Crystal & Method & Remark & Result \\
\hline
monoclinic HfSe$_{3}$(001) covered by 6H SiC(0001)B & ML-r2SCAN+rVV10 with HSE06 band edges & - & VBM of SiC relative to HfSe$_{3}$ -0.30 eV \\
cubic GaSb(110) covered by monoclinic HfSe$_{3}$(001) & ML-r2SCAN+rVV10 with HSE06 band edges & - & VBM of HfSe$_{3}$ relative to GaSb -0.77 eV \\
cubic LiI(110) covered by tetragonal PbBrF(001), lattice match 2 & ML-r2SCAN+rVV10 with HSE06 band edges & - & VBM of PbBrF relative to LiI -1.40 eV \\
tetragonal ZnF$_{2}$(110) covered by orthorhombic Ca$_{3}$SiO(100) & ML-r2SCAN+rVV10 with HSE06 band edges & - & VBM of Ca$_{3}$SiO relative to ZnF$_{2}$ 5.75 eV \\
monoclinic CaGa$_{4}$O$_{7}$(110) covered by trigonal MgCl$_{2}$(0001) & ML-r2SCAN+rVV10 with HSE06 band edges & - & VBM of MgCl$_{2}$ relative to CaGa$_{4}$O$_{7}$ -1.90 eV \\
trigonal Pr$_{2}$O$_{3}$(0001) covered by orthorhombic Sr$_{3}$Sn$_{2}$O$_{7}$(100) & ML-r2SCAN+rVV10 with HSE06 band edges & 4f levels left out & VBM of Sr$_{3}$Sn$_{2}$O$_{7}$ relative to Pr$_{2}$O$_{3}$ -0.41 eV \\
triclinic Ca$_{2}$V$_{2}$O$_{7}$(001) covered by tetragonal CdSiAs$_{2}$(101) & ML-r2SCAN+rVV10 with HSE06 band edges & - & VBM of CdSiAs$_{2}$ relative to Ca$_{2}$V$_{2}$O$_{7}$ 3.38 eV \\
orthorhombic NaAlF$_{4}$(010) covered by trigonal La$_{2}$O$_{2}$S(0001) & ML-r2SCAN+rVV10 with HSE06 band edges & - & VBM of La$_{2}$O$_{2}$S relative to NaAlF$_{4}$ 4.48 eV \\
cubic Si(111) covered by cubic ScPdSb(110), lattice match 2 & ML-r2SCAN+rVV10 with HSE06 band edges & - & VBM of ScPdSb relative to Si 0.60 eV \\
trigonal CaI$_{2}$(0001) covered by orthorhombic CaTiO$_{3}$(010) & ML-r2SCAN+rVV10 with HSE06 band edges & - & VBM of CaTiO$_{3}$ relative to CaI$_{2}$ -0.06 eV \\
Ibam Ba2ZnBi2(010) on P21/c Ba2TiO4(001), fit 2 & ML-r2SCAN+rVV10 with HSE06 band edges & - & VBM of Ba$_{2}$ZnBi$_{2}$ relative to Ba$_{2}$TiO$_{4}$ 4.02 eV \\
tetragonal CuGaSe$_{2}$(110) covered by cubic LiF(100) & ML-r2SCAN+rVV10 with HSE06 band edges & - & VBM of LiF relative to CuGaSe$_{2}$ -4.98 eV \\
monoclinic HfS$_{3}$(001) covered by orthorhombic GeSe(100) & ML-r2SCAN+rVV10 with HSE06 band edges & - & VBM of GeSe relative to HfS$_{3}$ 1.55 eV \\
Fm-3m RbCl(110)/R-3m LiCoO2(0001) & ML-r2SCAN+rVV10 with HSE06 band edges & - & VBM of RbCl relative to LiCoO$_{2}$ -1.78 eV \\
orthorhombic Ca$_{2}$Ge(001) covered by orthorhombic Gd$_{3}$GaO$_{6}$(110) & ML-r2SCAN+rVV10 with HSE06 band edges & 4f levels left out & VBM of Gd$_{3}$GaO$_{6}$ relative to Ca$_{2}$Ge -4.35 eV \\
tetragonal LaOCl(001) covered by cubic Dy$_{2}$O$_{3}$(110) & ML-r2SCAN+rVV10 with HSE06 band edges & 4f levels left out & VBM of Dy$_{2}$O$_{3}$ relative to LaOCl 1.53 eV \\